Predictions of a model fitted to DFT

Calculations on the (10-11) surface of Na2GeTeO6 (R3) with ML-r2SCAN yield an ionization potential of 5.95 eV.

With ML-r²SCAN+rVV10, we obtain for the (010) ordered ZnGaSbTe0.5S0.5 surface (Pca2_1, #29) an ionization potential of 4.91 eV.

With ML-r2SCAN, we obtain for the (110) ordered Mg0.5Zn0.5CN2 surface (I2_12_12_1, #24) an ionization potential of 6.11 eV.

Calculations on the (10-14) surface of InHgF3 (R3c) with ML-r²SCAN+rVV10 yield an ionization potential of 6.23 eV.

Calculations on the (221) surface of Ti3V10O16 (Pm-3n) with ML-r²SCAN+U+rVV10 yield an ionization potential of 3.49 eV.

Calculations on the (100) surface of Sr2SnS4 (Pbam) with ML-r2SCAN yield an ionization potential of 5.53 eV.

With ML-r²SCAN+rVV10, we obtain for the (110) Bi3RhS6 surface (Cmc2_1, #36) an ionization potential of 5.30 eV.

Calculations on the (101) surface of CuWO4 (Pnnm) with ML-r²SCAN+U+rVV10 yield an ionization potential of 7.41 eV.

Calculations on the (100) surface of Nd2Si2O7 (P21/c) with ML-r2SCAN (remark: 4f levels left out) yield an ionization potential of 5.78 eV.

Calculations on the (101) YSeS surface (Immm, #71) with ML-r2SCAN yield an ionization potential of 5.70 eV.

Calculations on the (20-1) TiPtY2K2O8 surface (P2_1, #4) with ML-r2SCAN yield an ionization potential of 3.44 eV.

Calculations on the (3-2-12) surface of NaCaCl3 (R-3) with ML-r²SCAN+rVV10 yield an ionization potential of 7.52 eV.

With ML-r²SCAN+rVV10, we obtain for the (11-3) NpCs5S6 surface (C2/m, #12) an ionization potential of 3.68 eV.

Calculations on the (001) surface of NaLiCa4Sb2O2 (P2/m) with ML-r²SCAN+rVV10 yield an ionization potential of 2.52 eV.

With ML-r²SCAN+rVV10, we obtain for the (113) Sb2XeF16 surface (P-1, #2) an ionization potential of 10.27 eV.

Calculations on the (0001) Pt2CsS3 surface (P-3m1, #164) with ML-r²SCAN+rVV10 yield an ionization potential of 3.26 eV.

Calculations on the (12-32) ZrBa2GeO6 surface (R-3, #148) with ML-r2SCAN yield an ionization potential of 5.20 eV.

With ML-r2SCAN, we obtain for the (102) ordered Zn0.5Hg0.5SiAsP surface (I2_12_12_1, #24) an ionization potential of 5.39 eV.

Calculations on the (001) surface of CdTl2GePo4 (Amm2) with ML-r²SCAN+rVV10 yield an ionization potential of 4.34 eV.

Calculations on the (102) surface of SrFeAsF (P4/nmm) with ML-r2SCAN yield an ionization potential of 3.28 eV.

With ML-r2SCAN, we obtain for the (010) surface of Ac8BiSb7Te8O16 (P-1) an ionization potential of 4.41 eV.

Calculations on the (101) MnBa2Se3 surface (Pnma, #62) with ML-r2SCAN yield an ionization potential of 3.69 eV.

Calculations on the (100) MnRb3Cl5 surface (I4/mcm, #140) with ML-r²SCAN+U yield an ionization potential of 5.95 eV.

Calculations on the (0001) ZnRb2SiF6 surface (R-3m, #166) with ML-r2SCAN yield an ionization potential of 4.53 eV.